At the ML-r2SCAN meta-GGA level, AlCuLaO<sub>5</sub>Sr (Pbcm, no. 57) shows a mean lattice thermal conductivity with one isotope of each element at 300 K by the Boltzmann equation in r2SCAN of 3.3 W/(m K).
At the ML-r2SCAN meta-GGA level, CaCuLaO<sub>4</sub> (I4mm, no. 107) (300 K) shows an isotopically pure lattice thermal conductivity of 3.6 W/(m K).